Learned estimates of DFT results for materials that may not exist:

Task: estimate the ML-r²SCAN result for hexagonal CaZnPb (P6₃/mmc).
Answer: intraband plasma frequency 1.95 eV

Q: What does ML-r²SCAN give for orthorhombic Ti₃Ru₄Al (Pmmm)?
A: The intraband plasma frequency is 4.42 eV.

Task: estimate the ML-r²SCAN result for orthorhombic Sr₃Mg₄K₄ (Immm).
Answer: intraband plasma frequency 3.15 eV

Task: estimate the ML-r²SCAN result for tetragonal Ni₅Pt₄Au (P4/mmm).
Answer: intraband plasma frequency 6.16 eV

Q: What does ML-r²SCAN give for La2Pd3Zn4In (P-4m2)?
A: The intraband plasma frequency is 4.30 eV.

Q: What does ML-r2SCAN, from the Fermi surface give for orthorhombic La₂SrN (Cmcm)?
A: The average plasma frequency is 2.21 eV.

Q: What does ML-r²SCAN give for tetragonal Sr₂CaGa₃Ge₄ (P4̄m2)?
A: The intraband plasma frequency is 4.86 eV.

Task: estimate the ML-r²SCAN result for La6Mg7Al3Zn6In (P-1).
Answer: intraband plasma frequency 2.21 eV

Q: What does ML-r2SCAN, from the Fermi surface give for orthorhombic Ba₆Li₃Zr₂Si₆ (Ibam)?
A: The average plasma frequency is 1.27 eV.

Task: estimate the ML-r²SCAN result for MnPtZn2 (I4/mmm).
Answer: intraband plasma frequency 5.29 eV

Task: estimate the ML-r²SCAN result for rhombohedral InScAu₂ (R3̄m).
Answer: intraband plasma frequency 5.53 eV

Task: estimate the ML-r²SCAN result for tetragonal YIrAs (I4₁md).
Answer: intraband plasma frequency 3.63 eV

Task: estimate the ML-r²SCAN result for monoclinic Sr₄OSn (C2/c).
Answer: intraband plasma frequency 1.53 eV

Task: estimate the ML-r²SCAN result for Zr3Si (Pm-3m).
Answer: intraband plasma frequency 4.53 eV

Q: What does ML-r²SCAN give for orthorhombic CaPd₂InSn (Pmm2)?
A: The intraband plasma frequency is 5.04 eV.

Q: What does ML-r²SCAN give for cubic MgRu₃ (Pm3̄m)?
A: The intraband plasma frequency is 6.60 eV.

Task: estimate the ML-r²SCAN result for monoclinic PrRuZn₆ (C2/m).
Answer: intraband plasma frequency 3.53 eV

Task: estimate the ML-r²SCAN result for rhombohedral YMg₂Rh₄Sn (R3̄m).
Answer: intraband plasma frequency 3.87 eV

Task: estimate the ML-r²SCAN result for orthorhombic WAu₂Ni (Amm2).
Answer: intraband plasma frequency 4.35 eV

Task: estimate the ML-r²SCAN result for tetragonal TaPd₂Ni₉ (P4/mmm).
Answer: intraband plasma frequency 3.42 eV

Task: estimate the ML-r²SCAN result for cubic Zr₆NbC₄ (F4̄3m).
Answer: intraband plasma frequency 2.26 eV

Q: What does ML-r²SCAN give for hexagonal Y₃Mg₃Pt₂Ga (P6̄2m)?
A: The intraband plasma frequency is 3.70 eV.

Q: What does ML-r²SCAN give for Ta3WNi4B4 (Pmn21)?
A: The intraband plasma frequency is 2.60 eV.

Task: estimate the ML-r²SCAN result for hexagonal Li₃CrRu₂Ga₃ (P6̄2m).
Answer: intraband plasma frequency 3.43 eV

Q: What does ML-r²SCAN give for CrHf2Ni (I4/mmm)?
A: The r2SCAN plasma frequency is 3.75 eV.

Task: estimate the ML-r²SCAN result for tetragonal Ni₂PdGa₃ (P4/mmm).
Answer: intraband plasma frequency 6.79 eV

Q: What does ML-r²SCAN give for Mn3Sn12Al (P4/mmm)?
A: The intraband plasma frequency is 4.43 eV.

Q: What does ML-r²SCAN give for tetragonal Ca₂ZnNi₄P₃ (P4̄m2)?
A: The intraband plasma frequency is 4.09 eV.

Task: estimate the ML-r²SCAN result for tetragonal BaMg₂Y (P4/mmm).
Answer: intraband plasma frequency 3.20 eV

Q: What does ML-r2SCAN, from the Fermi surface give for WFeIr2 (Cmcm)?
A: The average plasma frequency is 3.50 eV.

Q: What does ML-r²SCAN give for InAgSnPdAu4 (Fm-3m)?
A: The intraband plasma frequency is 7.30 eV.

Q: What does ML-r²SCAN give for Ni9Pt2Sb (P-3m1)?
A: The intraband plasma frequency is 4.18 eV.